Neural-network predictions for known or invented materials (not calculations)

Compound, Space group, Method, G [GPa]
Sc2Zr3S5, P-6m2, ML-r²SCAN+rVV10, 86
intermetallic YSc₇Mn₁₂Cr₄, "Pm, #6", ML-r2SCAN, 49
magnesium nickel copper germanide (Mg₂NiCuGe₂), "Ibam, #72", ML-r2SCAN, 39.0
Ge₄Mo₂N₉Sc₉, "P1, #1", ML-r2SCAN, 103
PdPt3In4, I4/mmm, ML-r2SCAN, 32.8
AsPPd₄Th₂, "Amm2, #38", ML-r2SCAN, 43.5
rubidium gold tin sulfide (RbAuSnS₃), "C2/m, #12", ML-r²SCAN+rVV10, 8.3
calcium tantalum oxide (Ca₅Ta₆O₂₀), "P2₁, #4", ML-r²SCAN+rVV10, 79
BO₆RhZn₃, "C2/m, #12", ML-r2SCAN, 57
hafnium nickel germanide (HfNi₁₅Ge₄), "P4/mmm, #123", ML-r2SCAN, 98
silver cobalt fluoride (AgCoF₆), "P1̄, #2", ML-r²SCAN+U+rVV10, 21.5
Ge2TeSe3, Cmm2, ML-r²SCAN+rVV10, 12.6
intermetallic SmYPd₆, "P4/mmm, #123", ML-r2SCAN, 54
As₂Ba₃F₂₅HXe₅, "P2₁/c, #14", ML-r2SCAN, 8.6
In₂La₂Li₃Mg₃Sn₂, "C2/m, #12", ML-r2SCAN, 33.8
La4TiO2, Cmcm, ML-r2SCAN, 34.2